Estimates for ideal, clean interfaces

Formula	Functional	Remark	Ideal work of separation (W_sep) [J m-2]
ZrRh3(100) [Pm-3m]/TiSi2(111) [Fddd] junction	surrogate r2SCAN+rVV10	-	5.02
P4/mbm Mo3B2(110) on Ia-3 Dy2O3(110)	surrogate r2SCAN+rVV10	this method failed a lab check: work of separation	2.29